Q: What does ML-HSE06 give for an I atom occupying a Se lattice site (I_Se) in monoclinic Bi1 Se2 (C2/m) (remark: further charges may be stable)?
A: The (+/0) donor level above the valence band is 1.07 eV.

Q: What does ML-HSE06 give for interstitial H (H_i) in rhombohedral S2 Zr1 (R-3m) (remark: further charges may be stable)?
A: The (+/0) donor level above the valence band is 1.67 eV.